Estimates for ideal, clean interfaces

With estimated r²SCAN+rVV10, we obtain for Pm-3m HfIr3(110) on R-3m Ca2PI(10-14) (remark: this method failed a lab check: work of separation) an interfacial work of separation of 2.07 J m⁻². With estimated r²SCAN+rVV10, we obtain for tetragonal In(110)/cubic CuCl(110) (remark: this method failed a lab check: work of separation) an interfacial work of separation of 0.55 J m⁻². Calculations on cubic TbHg(100)/tetragonal SrZnF4(001) with estimated r²SCAN+rVV10 (remark: this method failed a lab check: work of separation) yield an interfacial work of separation of 1.97 J m⁻². With estimated r²SCAN+rVV10, we obtain for monoclinic Pd7Se2(001)/orthorhombic Na2S5(110) (remark: this method failed a lab check: work of separation) an interfacial work of separation of 1.3 J m⁻². Calculations on trigonal Ti2O(0001)/cubic GaAs(111)B with estimated r²SCAN+rVV10 (remark: this method failed a lab check: work of separation) yield an interfacial work of separation of 3.59 J m⁻². Calculations on Fm-3m SnTe(100) on I-4 ZnIn2Te4(001) with estimated r²SCAN+rVV10 yield an interfacial work of separation of 0.63 J m⁻². Calculations on Ce(001) on Ti5Si3(10−10) (Mn5Si3 structure) with estimated r²SCAN+rVV10 (remark: this method has passed no lab check, and failed one on pairs that react) yield an interfacial work of separation of 2.7 J m⁻². With estimated r²SCAN+rVV10, we obtain for cubic HgPo(100)/tetragonal Ba3In2O6(001) (remark: this method failed a lab check: work of separation) an interfacial work of separation of 0.59 J m⁻². Calculations on P63/mmc Nb2GaC(10-10) on R-3m Bi(01-12) with estimated r²SCAN+rVV10 yield an interfacial work of separation of 1.53 J m⁻². Calculations on Fm-3m Ni(110) on P63/mcm Hf5Si3(10-10) with estimated r²SCAN+rVV10 yield an interfacial work of separation of 4.3 J m⁻². Calculations on tetragonal NbRu(111)/hexagonal YCu5(10-10) with estimated r²SCAN+rVV10 yield an interfacial work of separation of 3.54 J m⁻². With estimated r²SCAN+rVV10, we obtain for I4/mcm W5Si3(101) on P4/mmm MnPt(101) an interfacial work of separation of 3.66 J m⁻². Calculations on hexagonal ScB2(10-11)/hexagonal MoTe2(0001) with estimated r²SCAN+rVV10 (remark: this method failed a lab check: work of separation) yield an interfacial work of separation of 0.68 J m⁻². With estimated r²SCAN+rVV10, we obtain for rhombohedral CuAlO2(01-12)/cubic KMgH3(110) an interfacial work of separation of 0.78 J m⁻². Calculations on tetragonal Mo2N(101)/orthorhombic ZrSi2(010) with estimated r²SCAN+rVV10 yield an interfacial work of separation of 4.93 J m⁻². With estimated r²SCAN+rVV10, we obtain for orthorhombic ZrPtGe(101)/cubic BaMoO3(100) an interfacial work of separation of 2.2 J m⁻². Calculations on tetragonal Ti3Ge(101)/tetragonal Nb5Ge3(101) with estimated r²SCAN+rVV10 yield an interfacial work of separation of 4.22 J m⁻². Calculations on orthorhombic BaPd(111)/tetragonal Ni2B(101) with estimated r²SCAN+rVV10 yield an interfacial work of separation of 2.34 J m⁻². Calculations on R-3c Ni3C(10-14) on C2/c Y2GeO5(20-1) with estimated r²SCAN+rVV10 (remark: this method failed a lab check: work of separation) yield an interfacial work of separation of 1.45 J m⁻². With estimated r²SCAN+rVV10, we obtain for hexagonal Tm(0001)/hexagonal LaZn5(10-10) an interfacial work of separation of 2.78 J m⁻². With estimated r²SCAN+rVV10, we obtain for hexagonal Zr5Si3(0001)/hexagonal YGa2(11-20) an interfacial work of separation of 2.86 J m⁻². Calculations on orthorhombic AuSn4(010)/cubic SrZrO3(100) with estimated r²SCAN+rVV10 (remark: this method failed a lab check: work of separation) yield an interfacial work of separation of 0.77 J m⁻². With estimated r²SCAN+rVV10, we obtain for P-3m1 SiTe2(0001) on P63/mmc Ti3Al(0001) an interfacial work of separation of 2.51 J m⁻². Calculations on I4/mmm Pt2Si(100) on Fd-3m ZnFe2O4(100) with estimated r²SCAN+rVV10 (remark: this method failed a lab check: work of separation) yield an interfacial work of separation of 1.9 J m⁻².